These calculated values have been blurred a little, so none is exact

Crystal & Space group & Case & Theory & Remark & Result \\
\hline
zinc-blende InP & - & Mo atom at an interstitial site, q = +1, unpaired electrons: 5 & approximate r2SCAN & The test that the top is a first-order saddle didn't settle & diffusion barrier (in all three dimensions) 0.95 eV \\
wurtzite AlN & - & vacancy left by a missing N atom and substitutional Ga on the Al site side by side & approximate HSE06 & - & binding energy when E_F lies at the valence band's top 0.23 eV \\
4H-SiC & - & As on Si's site next to Cl on C's site & approximate HSE06 & - & energy gain upon As_Si(+1) + Cl_C(+2) → As_Si–Cl_C(+3) -0.47 eV \\
bixbyite Y2O3 & - & Ge on Y's site next to N on O's site & approximate HSE06 & - & position of the +4/+3 level above the VBM 1.47 eV \\
c-Si & - & single Ni interstitial and C occupying one Si site side by side & approximate HSE06 & - & binding energy for C_Si(0) + Ni_i(0) → C_Si–Ni_i(0) 0.36 eV \\
bixbyite Sc2O3 & - & Mg at a Sc site & approximate HSE06 & - & transition level above valence band (0/-1) 0.62 eV \\
monoclinic HfO2 & - & V_O-H_i pair & approximate HSE06 & at or just beyond a band edge in HSE06 & -2/-3 level relative to the VBM 5.37 eV \\
wurtzite GaN & - & As on the N sublattice adjacent to the Be_Ga substitutional defect & approximate HSE06 & As_N–Be_Ga can rearrange into a lower defect & binding energy (positive if they attract) (As_N(0) + Be_Ga(0) → As_N–Be_Ga(0)) 1.04 eV \\
m-ZrO2 & - & Ti on the Zr sublattice with a single Ga atom replacing Zr as its nearest neighbour & approximate HSE06 & the host may rearrange around Ga_Zr–Ti_Zr(+2); the host may rearrange around Ga_Zr(+1) & energy released by the reaction Ga_Zr(+1) + Ti_Zr(+1) → Ga_Zr–Ti_Zr(+2) 0.37 eV \\
β-Ga2O3 & - & In on Ga's site next to N on O's site & approximate HSE06 & - & binding energy (positive if they attract) (In_Ga(0) + N_O(-1) → In_Ga–N_O(-1)) 0.17 eV \\
Al2O3 & - & Ta(i) with charge +5, θ-phase & approximate HSE06 & r2SCAN's barrier changed by +0.77 eV from the smaller supercell to the larger, so it may not be converged in the cell's size; In r2SCAN a form with the displaced host atom further from the guest, or the host further rearranged, lies up to 0.3 eV below the lowest compact form; The r2SCAN search in 240 sites also met a path whose top is at only about 2.1 eV & migration barrier (along [0 1 0]) 2.68 eV \\
ZrSiO4 & - & N(O) diffusing via V(O) [-1], zircon-type & approximate r2SCAN & At the highest saddle the closed shell isn't the lowest electronic state & kinetic barrier to long-range diffusion (in all three dimensions) 3.86 eV \\
bixbyite In2O3 & Ia-3 & aluminum on the indium site paired with a carbon atom occupying an oxygen site & approximate HSE06 & the host may rearrange around C_O(+4) & binding energy (positive if they attract) (Al_In(0) + C_O(+4) → Al_In–C_O(+4)) 0.73 eV \\
YF3 & - & interstitially diffusing Sb carrying total charge +3, orthorhombic & approximate r2SCAN & - & migration barrier (along [0 1 0]) 1.97 eV \\
HfZrO4 & Pc & Si on Hf's site next to interstitial O, an ordered alloy & approximate HSE06 & - & binding energy (positive if they attract) (Si_Hf(0) + O_i(-2) → Si_Hf–O_i(-2)) 1.01 eV \\
α-quartz SiO2 & P3221 & Zr_Si-Zr_Si complex & approximate HSE06 & - & transition level above valence band (+1/0) 0.65 eV \\